Learned estimates of DFT results for materials that may not exist.

an ML model of the study of a defect (r2SCAN+rVV10, against HSE06's band edges, with one trapped carrier's self-interaction removed) run on dry ice (carbon dioxide), substitutional N on the C site (remark: further charges may be stable) finished: E_f(defect) at EF = (EV + EC)/2 for the most favorable chemical potentials = 3.44 eV
ML-DD-RSH-CAM run on MgS [R3m], Br on S's site (remark: further charges may be stable) finished: (0/1-) acceptor level above the valence band = 5.28 eV
ML-r2SCAN run on (0001)-oriented Ga4N10Na3Nb3 surface [P3m1] finished: *OH adsorption energy ΔE from r2SCAN = -0.70 eV
ML-r2SCAN+rVV10 run on Bi(0001) on NaTaO3(120) (orthorhombic perovskite structure) (remark: this method failed a lab check) finished: interface separation energy = 0.23 J/m2
ML-r2SCAN run on Nb (niobium) [Im-3m], Ru in dilute solid solution finished: solution enthalpy referenced to the pure solute element = -1.14 eV
ML-r2SCAN run on CrCuP [P-62m] finished: incompressibility = 126 GPa
ML-r2SCAN run on (132)-oriented B4Mn2W surface [Imm2] finished: electron work function = 4.60 eV
ML-r2SCAN+rVV10 run on AlP(100) [F-43m] on an Y2MoO6(100) [C2/c] substrate (remark: this method failed a lab check) finished: work of separation per unit area = 1.71 J/m2
an ML model of the study of a defect (r2SCAN, against HSE06's band edges, with one trapped carrier's self-interaction removed) run on Ga2NbO12Sr4Ta [I4/m], substitutional Ag on the Sr site (remark: further charges may be stable) finished: E_f(defect) at EF = (EV + EC)/2 for the most favorable chemical potentials = 1.02 eV
ML-r2SCAN with hybrid band edges run on film of amorphous ZrO2 on 3C-SiC (remark: a learned potential made the glass; this method failed a lab check) finished: electron injection barrier = 1.90 eV
ML-r2SCAN run on NdPO4 (neodymium phosphate) [I41/acd] (remark: 4f levels left out) finished: estimated bandgap energy = 6.23 eV
ML-r2SCAN run on CuPd8Pt2 [C2/m] finished: ΔHf = -0.03 eV atom⁻¹
ML-r2SCAN run on (33-1)-oriented Al5As3S3 surface [Cm] finished: specific surface energy = 0.74 J/m2
ML-r2SCAN run on CdPt/amorphous ZrO2 gate stack (remark: a learned potential made the glass; this method failed a lab check) finished: metal gate effective work function = 4.28 eV
ML-r2SCAN+rVV10 run on 2L-Ta3SiTe6 (remark: this method failed a lab check) finished: separation energy per unit area = 0.362 J/m2
ML-r2SCAN run on (11-21)-oriented NiRhS surface [P-62m] finished: specific surface energy = 0.94 J/m2
ML-r2SCAN run on Al40Ru5Ta4 [P4/mmm] finished: incompressibility = 129 GPa
ML-r2SCAN run on (010)-oriented AlTb4Zn3 surface [Pmmm] finished: electron work function = 3.61 eV
ML-r2SCAN+rVV10 run on F2H7OTiZr10 [P-1] finished: ΔHf = -1.07 eV atom⁻¹
ML-r2SCAN run on α-Ga2O3(0001) contacted by Nb3In finished: interfacial energy γ = -0.51 J/m2
ML-r2SCAN run on SrCd3F8 [Cm], (110) surface finished: IP = 7.84 eV
ML-r2SCAN+U run on AgCl8Fe2 [R32] finished: electron effective mass m* = 8.5 m_0
ML-r2SCAN run on In8Co3CuAu7 [R-3m] finished: estimated bandgap energy = 0.00 eV
ML-r2SCAN run on Ca solute in Cu at 700 K finished: free energy change per solute atom on segregation from the bulk to grain boundaries = -1.35 eV
ML-r2SCAN run on As4HfNi4Ti2 [Pm] finished: ΔHf = -0.75 eV atom⁻¹
ML-r2SCAN run on Ga2S5Zn2 [P-3m1] finished: r2SCAN-calculated ε_inf = 5.80
ML-HSE06 + SOC run on Al0.625Ga0.375As0.5Sb0.5/In0.5Al0.5P on MgSe0.9375Te0.0625(001) (remark: this method failed a lab check) finished: CBO (In0.5Al0.5P relative to Al0.625Ga0.375As0.5Sb0.5) = -0.43 eV
ML-r2SCAN run on (10-1)-oriented Pb3Pd5 surface [P2/c] finished: specific surface energy = 0.84 J/m2
ML-r2SCAN+U+rVV10 run on Br8Cl4Rb4TcU [C2/m], 300 K finished: kL (no isotope scattering) = 0.33 W/m-K
ML-r2SCAN+rVV10 run on AlHg2MgTe4 [I-42m] finished: estimated bandgap energy = 0.00 eV
ML-r2SCAN run on (010)-oriented AlRh6V surface [Pmm2] finished: specific surface energy = 2.37 J/m2
ML-r2SCAN with HSE06 band edges run on Al3InN4 [Pc], vacant In site (remark: further charges may be stable) finished: (1+/0) donor level above the valence band = 1.24 eV